These calculated values have been blurred a little, so none is exact.

For a system consisting of the Cs2SnCl6(111)/InSe(0001) [P63/mmc] heterojunction, the approximate r²SCAN+rVV10 with HSE06 band edges CBM of Cs2SnCl6 relative to InSe is about 1.1 eV.
Applied to the SiC(110) [F-43m]/Rb2S(110) heterojunction, approximate r²SCAN+rVV10 with HSE06 band edges gives the CBM of SiC relative to Rb2S as about -0.40 eV.
As for the MgTi2O5(001)/cubic C(110) heterojunction, the CBM of MgTi2O5 relative to C with approximate r²SCAN+rVV10 with HSE06 band edges comes out at about -3.08 eV.
Turning to the cubic GaN(100)/LiF(100) heterojunction, the approximate r²SCAN+rVV10 with HSE06 band edges CBM of GaN relative to LiF amounts to about -3.17 eV.
Approximate r²SCAN+rVV10 with HSE06 band edges | the Al2TiO5(010)/Sr2Ta2O7(010) heterojunction | CBM of Al2TiO5 relative to Sr2Ta2O7 | -2.08 eV
This section concerns Fd-3m ZnGa2O4(100) on Fd-3m Ge(100), whose CBM of ZnGa2O4 relative to Ge in approximate r²SCAN+rVV10 with HSE06 band edges is about 0.04 eV.
The entry for the SnO2(110)/SiC(110) [F-43m] heterojunction records the approximate r²SCAN+rVV10 with HSE06 band edges CBM of SnO2 relative to SiC as about -0.97 eV.
If approximate r²SCAN+rVV10 with HSE06 band edges is used for Fm-3m LiBr(110) on C2/m Al2O3(100), the resulting CBM of LiBr relative to Al2O3 is 1.2 eV.
As for the Al6Ge5(10-11)/MgSiAs2(100) heterojunction, the CBM of Al6Ge5 relative to MgSiAs2 with approximate r²SCAN+rVV10 with HSE06 band edges comes out at about -0.22 eV.
At the approximate r²SCAN+rVV10 with HSE06 band edges level, the CBM of BeS relative to SnSe for the BeS(100)/SnSe(010) [Cmcm] heterojunction is 2.89 eV.
If you need the CBM of RbHoS2 relative to La2SiO5 for the RbHoS2(10-14)/La2SiO5(010) heterojunction (remark: 4f levels left out), approximate r²SCAN+rVV10 with HSE06 band edges gives -1.13 eV.
For the LiO(10-10)/BaTe2(100) heterojunction, the CBM of LiO relative to BaTe2 at the approximate r²SCAN+rVV10 with HSE06 band edges level of theory is about 2.93 eV.
We consider P21/c Ba2TiO4(001) on P-3m1 Ge2Sb2Te5(0001), for which the approximate r²SCAN+rVV10 with HSE06 band edges CBM of Ba2TiO4 relative to Ge2Sb2Te5 is 3.7 eV.
According to approximate r²SCAN+rVV10 with HSE06 band edges, the CBM of Zr3GeO8 relative to La2O2S for the Zr3GeO8(001)/La2O2S(0001) heterojunction equals about -0.1 eV.
The CBM of SnSe relative to BeO for Cmcm SnSe(010) on P63mc BeO(10-10), according to approximate r²SCAN+rVV10 with HSE06 band edges, is -4.96 eV.
Method: approximate r²SCAN+rVV10 with HSE06 band edges; property: CBM of IrF3 relative to BaGeF6; structure: the IrF3(10-14)/BaGeF6(01-12) heterojunction; value: -1.09 eV.
For the cubic GaN(110)/cubic La2O3(110) heterojunction, the approximate r²SCAN+rVV10 with HSE06 band edges CBM of GaN relative to La2O3 is -1.2 eV.
